These calculated values have been blurred a little, so none is exact.

Within the approximate r2SCAN+rVV10 approximation, the work of separation for a SiO2 (100) [P41212]/GaP (110) [F-43m] stack takes the value about 1.89 J/m².
When magnesium substituted for germanium or silicon at the interface of Si0.75Ge0.25 grown on Si(110) (1.19×10¹⁴/cm²) (remark: another sort of site lies lower; the alloy is an ordered stand-in) is treated with approximate HSE06 hybrid DFT, the segregation energy (from the interior of Si0.75Ge0.25) is about 0.1 eV.
We consider Mg on Zn's site next to Si on Zn's site in wurtzite ZnO (P63mc), for which the approximate HSE06 hybrid DFT binding energy (positive if they attract) (between neutral defects) is about 0.1 eV.
For the β-(AlxGa1−x)2O3 (x = 0.25)–β-AlxIn1−xGaO3 (x = 0.75) heterointerface, strained to β-Al0.75In0.25GaO3 (010), we find the approximate dielectric-dependent hybrid with spin–orbit coupling electron barrier from the first layer into the second to be about 0.1 eV.
For the vacancy-vacancy pair (V_O–V_O) in rutile TiO2 (P42/mnm, tetragonal) (remark: sensitive to the host's soft mode; v_O–v_O(+4) may not be converged), the binding energy (positive if they attract) (Fermi level at mid-gap) expected from approximate HSE06 hybrid DFT is about 0.2 eV.
Our approximate dielectric-dependent hybrid with spin–orbit coupling estimate of the hole barrier from the first layer into the second for the PbTiO3–KTaxNb1−xO3 (x = 0.5) heterointerface, strained to SrTiO3 (001) is 1.2 eV.
The approximate r2SCAN meta-GGA prediction for the top of the highest hop in which the guest moves of V_N-mediated S_N diffusion in ZrN (Fm-3m, cubic, rock-salt) is about 3.93 eV.
For a solid solution of palladium in platinum at a temperature of 650 K, we find the approximate r2SCAN meta-GGA segregation energy at the deepest site to be about -0.1 eV.
For reference, the approximate r2SCAN+rVV10 with HSE06 band edges conduction offset (film less substrate) for a film of CuAlS2 (110) [I-42d] on SiC2N4 (110) [Pn-3m] is about -0.4 eV.
At the approximate r2SCAN with HSE06 band edges level, the hole barrier for Rh2Sb on β-Ga2O3 (001) (remark: this method failed its lab check) is about 2.65 eV.
Entry for the Ge–AlxGa1−xAs (x = 0.8125) heterointerface, strained to GaAs (110) (remark: this method failed a lab check: barrier for electrons): approximate HSE06 with spin–orbit coupling electron barrier from the first layer into the second = about 0.38 eV.
The table lists the approximate HSE06 hybrid DFT migration barrier (along [0 1 0]) for tantalum diffusing interstitially in InGaZnO4 (P2/m, monoclinic, ordered crystalline, charge state +5) (remark: The r2SCAN search in the smaller supercell gave a path whose top lies 0.4 eV above this path's highest saddle in that same cell; In r2SCAN a form with the displaced host atom further from the guest, or the host further rearranged, lies up to 1.2 eV below the lowest compact form) as 1.1 eV.
Evaluating the segregation energy (from the interior of Ge) for the F interstitial at the interface between Ge and the Si(110) substrate (1.59×10¹⁴/cm²) with approximate HSE06 hybrid DFT gives about -0.08 eV.
We report the approximate r2SCAN meta-GGA segregation energy (from the interior of Al0.25Ga0.75As) for the Al0.25Ga0.75As/GaAs(001) heterojunction with an interfacial Cu interstitial (1.56×10¹⁴/cm²) as about 0.0 eV.
Result for the Σ7(123) copper bicrystal interface with carbon incorporated interstitially at site 2, approximate r2SCAN (Ansatz, on a learned potential's structure, coarse mesh) level, segregation energy per defect: about -0.90 eV.
For the hydrogen-nitrogen pair (H_i–N_O) in β-Ga2O3 (C2/m, monoclinic) (remark: N_O–H_i(+5) may not be converged), approximate HSE06 hybrid DFT gives the transition level below conduction band (+5/+3) as about 3.36 eV.
Density functional theory with approximate HSE06 hybrid DFT puts the segregation energy (from the interior of GaAs) for Ge substituting for Ga or In at the In0.25Ga0.75As/GaAs(001) interface (1.56×10¹⁴/cm²) at 0.05 eV.
